Surrogate-model predictions

Formula, Functional, Remark, Work of separation [J m⁻²]
Mo(110) deposited on rock salt-structured BaO(001), ML-predicted r2SCAN+rVV10, this method failed a lab check: a work of adhesion's change between two substrates, 1.4
P63/mmc Ti2AlC(0001) on I41/a AgTcO4(101), ML-predicted r2SCAN+rVV10, this method failed a lab check: work of separation, 5.4
P63/mmc Ti3SiC2(0001) on I-42d CuInS2(101), ML-predicted r2SCAN+rVV10, this method failed a lab check: work of separation, 3.6
Sr(001) on PdCoO2(01−11) (delafossite structure), ML-predicted r2SCAN+rVV10, "this method has passed no lab check, and failed one on pairs that react", 2.8